ML-r2SCAN gives Ba6Ca2BeW3O18 (P-1, #2) an electronic permittivity of 4.18.
ML-r2SCAN gives Ag4Co5Sn6 (R3m) a plasma frequency of 2.91 eV.
ML-r2SCAN+rVV10 with HSE06 band edges predicts that a Pm-3m Pd3Sn(100) contact on I4_1/a BaWO4(001) (remark: this method failed a lab check) has an electron barrier of 2.15 eV.
ML-r2SCAN+rVV10 gives the (001) surface of As2S3 (P21/m) an ionization potential of 5.67 eV.
ML-r2SCAN predicts that the (0001) surface plane of RbBe2(BO3)F2 (RBBF) (R32, #155) has an ionization potential of 5.91 eV.
ML-r2SCAN+rVV10 gives the (100) surface plane of ZnSe (zinc selenide) (Cm, #8) an ionization potential of 5.94 eV.
ML-r2SCAN gives Co5CuNi2GeIr7 (P3m1, #156) a bulk modulus of 264 GPa.
ML-r2SCAN predicts that the (21-31) surface of Ca2YPaO6 (R3) has an ionization potential of 4.76 eV.
ML-r2SCAN+rVV10 predicts that the ML antimonene/IrO2(110) interface has a unrelaxed work of separation of 2.43 J/m².
ML-r2SCAN+rVV10 gives the ML GaS/Ti(0001) interface a unrelaxed work of separation of 5.99 J/m².
ML-r2SCAN+U predicts that Zn2W3O8 (P6_3mc, #186) has a hole mass of 7.2 m_e.
ML-r2SCAN with HSE06 band edges predicts that the Si(110)/MgIn interface (remark: this method failed a lab check) has an electron barrier of 0.61 eV.
ML-r2SCAN+rVV10 predicts that lanthanum silicon hafnium bismuth oxide glass (Si/(La+Si+Hf+Bi) = 0.18, Hf/(La+Si+Hf+Bi) = 0.18, Bi/(La+Si+Hf+Bi) = 0.15) (remark: a learned potential made the glass) has a formation energy of -3.29 eV/atom.
ML-r2SCAN with HSE06 band edges gives zinc-site aluminum (AlZn) in Mg3ZnO4 (P-43m, #215) (remark: further charges may be stable) a transition level above valence band (+1/0) of 4.31 eV.
ML-r2SCAN gives a (001)-oriented ScP2 surface (P4_32_12, #96) (from the bulk band edges) an ionization potential of 5.04 eV.
ML-DD-RSH-CAM gives oxygen-site fluorine (FO) in Ti(PdO3)2 (P2_1/c, #14) (remark: further charges may be stable) a transition level above valence band (0/-1) of 1.83 eV.